Source of all values: a machine-learned model estimating the named method's output, not calculations or measurements. Some random noise has been added.

We consider the 1NN complex of H substituting for O with substitutional F on the O site in bixbyite Sc2O3, for which the estimated HSE06 neutral-state binding energy is 2.7 eV.
Using estimated HSE06, we find that the binding energy (cost of moving the two defects far apart, all species neutral) for germanium with N at an interstitial site sitting right next to Na at a site normally held by Ge is 2.38 eV.
Estimated stepwise interstitial binding energy for a monovacancy with three Ga substituted in its first shell in germanium with one Co atom in an interstitial position attached (remark: all defects neutral) (estimated HSE06): about 2.8 eV.
Q: What is the estimated HSE06 neutral-state binding energy for SiC (P63mc) containing the Te_C substitutional defect and Mg on the Si sublattice as nearest neighbours? A: 4.4 eV.
Estimated HSE06 | Ba occupying one Si site next to the Sc_Ge substitutional defect in SiGe, ordered as zinc blende (the real alloy is random) (remark: all defects neutral) | pair binding energy | 2.63 eV
The short answer is that the estimated r2SCAN segregation energy per atom (most stable interface position minus a position inside the semiconductor) for the C interstitial located at the Ge(110)/NbSi2 boundary (remark: an idealized interface) is about -3.10 eV.
The table lists the estimated r2SCAN relaxed film-substrate work of separation for a film of TiN(001) on rutile-type OsO2(110) with 5.0 atoms of N per square nanometre at the interface (remark: not checked against measurements) as about 1.7 J/m².
Estimated HSE06 neutral binding energy (referenced to the two isolated neutral defects, positive if pairing is favoured) for a pair of adjacent defects in SiGe, ordered as zinc blende (the real alloy is random) comprising the Au_Ge substitutional defect and In substituting for Ge: about 0.5 eV.
For an extra S atom between lattice sites directly beside one F atom in place of a host Ge atom in SiGe (F-43m), the pairing energy (isolated neutral defects minus neutral pair, positive if bound) expected from estimated HSE06 is 3.9 eV.
Density functional theory with estimated r2SCAN puts the interface segregation energy for Se on the Si sublattice at the interface that Si(001) forms with HfNi2Si2 (relaxed from COD 1539240) (remark: an idealized interface) at -1.85 eV.
For a system consisting of the amorphous Al2Hf2O7/Si(001) interface with interstitial vanadium (remark: an idealized interface; a learned potential made the glass), the estimated r2SCAN segregation energy per dopant atom is -0.65 eV.
[estimated r2SCAN] The segregation energy (final minus initial energy as the dopant leaves the semiconductor interior for the best interface site) for the Sb_Si substitutional defect located at the Si(001)/Lu5Si3 boundary (remark: an idealized interface) is about -0.8 eV.
Q: What is the estimated HSE06 pair binding energy (neutral charge states, negative if unbound) for H substituting for O adjacent to one Ru atom in place of a host Ge atom in GeO2 (P3121)? A: 1.3 eV.
Note on the Li interstitial at the interface that SiGe(110) forms with IrGa (remark: an idealized interface): interface segregation energy (referenced to the dopant inside the semiconductor, negative if the best interface site attracts it) with estimated r2SCAN is -0.8 eV.
In estimated r2SCAN, the interface segregation energy associated with substitutional Sn placed at the amorphous SiO1.22N0.52-on-SiGe(001) interface (remark: an idealized interface; a learned potential made the glass) is -0.5 eV.
